Surrogate-model predictions

Within estimated r2SCAN+rVV10, Pmmn TaNi3(010) on Cmcm ScGe(111) is found to have a W_sep of 3.5 J m-2.